Formula & Functional & Remark & Valence offset (film less substrate) [eV] \\
\hline
1:2 ordered perovskite Ba3MgNb2O9(01-11)/monoclinic SrNb2O6(010) heterojunction, lattice match 2 & ML-r²SCAN+rVV10 with HSE06 band edges & - & 0.5 \\
Fd-3m Ca2Ta2O7(110) on Amm2 BaTiO3(010), fit 3 & ML-r²SCAN+rVV10 with HSE06 band edges & - & 1.1 \\
rhombohedral AgScO2(0001)/rhombohedral Al2O3(01-12) heterojunction & ML-r²SCAN+rVV10 with HSE06 band edges & - & 3.6 \\
tetragonal LuPO4(110)/cubic AlP(110) heterojunction, lattice match 2 & ML-r²SCAN+rVV10 with HSE06 band edges & - & -3.7 \\
cubic LiCl(100)/zircon-type HfSiO4(110) heterojunction & ML-r²SCAN+rVV10 with HSE06 band edges & - & 1.2 \\
cubic SrN2O6(100)/orthorhombic Ca3AsN(110) heterojunction & ML-r²SCAN+rVV10 with HSE06 band edges & - & -5.1 \\
β-Ba2TiO4(10-1)/tetragonal PbTiO3(100) heterojunction & ML-r²SCAN+rVV10 with HSE06 band edges & - & -1.0 \\
R-3m SmSI(0001) on P-421m BaTe3(101) & ML-r²SCAN+rVV10 with HSE06 band edges & 4f levels left out & -1.6 \\
Fm-3m ZrO2(110) on Pca21 ZrO2(210) & ML-r²SCAN+rVV10 with HSE06 band edges & - & 0.3 \\
orthorhombic Si2N2O(100)/tetragonal BaTiO3(110) heterojunction & ML-r²SCAN+rVV10 with HSE06 band edges & - & 0.3 \\
P63/mmc Na3Sb(10-10) on F-43m CdTe(110) & ML-r²SCAN+rVV10 with HSE06 band edges & - & 0.8 \\
tetragonal GeO2(100)/rhombohedral InSe(0001) heterojunction & ML-r²SCAN+rVV10 with HSE06 band edges & - & -3.5 \\
orthorhombic Mg2SiO4(101)/cubic GaAs(110) heterojunction & ML-r²SCAN+rVV10 with HSE06 band edges & - & -2.8 \\
P21/m TiS3(001) on F-43m SiC(110) & ML-r²SCAN+rVV10 with HSE06 band edges & - & 0.9 \\
perovskite CaSnO3(001)/SiC(110) (F-43m) heterojunction & ML-r²SCAN+rVV10 with HSE06 band edges & - & -2.6 \\
cubic SrTiO3(100)/hexagonal BN(0001) heterojunction & ML-r²SCAN+rVV10 with HSE06 band edges & - & -0.1 \\